However they are worded, all statements below give machine-learned estimates of the named method's results, not calculations or measurements. Some random noise has been added.

With exchange and correlation described by ML-predicted r2SCAN, the minimum segregation energy (interface minus semiconductor interior, at the most favourable site) for Ni at an interstitial site at the interface of Pt3Si (cementite type) on Ge(001) (remark: an idealized interface) is -1.52 eV.
Question: For Nb on the Si sublattice adjacent to Cu substituting for Si in SiGe (F-43m), what is the defect-pair binding energy (all species neutral, positive for attraction) in ML-predicted HSE06? Answer: about 1.2 eV.
Here the relaxed film-substrate work of separation for the W(110)/rock salt-type NaF(001) interface after the addition of 2.4 atoms of Ti per square nanometre (remark: not checked against measurements) is given by ML-predicted r2SCAN as 0.51 J/m².
Within ML-predicted r2SCAN, the dopant segregation energy (positive if the dopant prefers the semiconductor interior to every interface site) for substitutional S on the Ge site at the interface of NiSi2 (fluorite type) on Ge(001) (remark: an idealized interface) comes to -1.8 eV.
